Estimates for ideal, clean interfaces

Compound; Functional; Remark; W_sep [J m-2]
Pm3̄m YPd₃(100)/Pm3̄m CsPbCl₃(100) interface; surrogate r2SCAN+rVV10; this method failed a lab check: work of separation; 1.45